| Crystal | Space group | System | Functional | Remark | Result |
|---|---|---|---|---|---|
| Zn4Te3S | P-43m | - | ML-r2SCAN+rVV10 | - | mean lattice thermal conductivity with one isotope of each element at 300 K by the Boltzmann equation in r2SCAN 11.7 W/(m K) |
| junction between In0.3125Ga0.6875As0.25Sb0.75 and GaSb0.9375As0.0625 (substrate: InP(001)) | - | - | ML-HSE06+SOC | this method failed a lab check | hole barrier from the first layer into the second -0.04 eV |
| KVO3 | R-3c | (11-20) surface | ML-r2SCAN | - | ionization potential 6.94 eV |
| BaO | Fm-3m | (100) surface | ML-RPBE | - | adsorption energy of N by RPBE 2.38 eV |
| amorphous Al62K26Si12 oxide | - | - | ML-r2SCAN+rVV10 | a learned potential made the glass | Young's modulus 69 GPa |
| Cr1 Li3 O8 P2 | C2/m | - | ML-r2SCAN+U | - | formation energy -2.58 eV/atom |
| Ac3InGa5O14 | P321 | - | ML-r2SCAN | - | plasma frequency 0.69 eV |
| Ag1 Bi1 Cl5 Na1 | C2/c | at a temperature of 300 K | ML-r2SCAN+rVV10 | - | isotopically pure lattice thermal conductivity 0.45 W/(m K) |
| Al6 Co2 Mo6 O30 Sr3 | P-43m | - | ML-r2SCAN | - | formation energy -2.57 eV/atom |
| CoPt | P4/mmm | (101) surface | ML-r2SCAN | - | work function 5.07 eV |
| PdSn4/InAlAs2(001) metal-semiconductor junction | - | - | ML-r2SCAN with HSE06 band edges | this method failed a lab check | electron barrier 0.60 eV |
| crystalline IrPd on amorphous HfSiO4 | - | - | ML-r2SCAN | a learned potential made the glass; this method failed a lab check | effective work function 5.38 eV |
| Al1 Pt2 Zn5 | P4/mmm | (102) slab | ML-r2SCAN | - | adsorption energy of CO by r2SCAN -0.98 eV |
| La1 Pd3 Sc2 | P4/mmm | - | ML-r2SCAN | - | formation energy -0.84 eV/atom |
| O1 Zn3 | P63/mmc | (10-11) slab | ML-r2SCAN | - | surface energy 0.60 J/m2 |
| Se33Sb31Te20Ge16 glass | - | - | ML-HSE06 | a learned potential made the glass | estimated gap without tail states 1.51 eV |